According to ML-DD-RSH-CAM, the V$_{O}$ defect in RuSiO$_4$ (#63) (remark: further charges may be stable) has a transition level above valence band (+1/0) of 1.79 eV.
According to ML-GGA-PBEsol, ScTiIn2 (P4/mmm) has a phonon-limited resistivity at 300 K of 26.8 μΩ cm.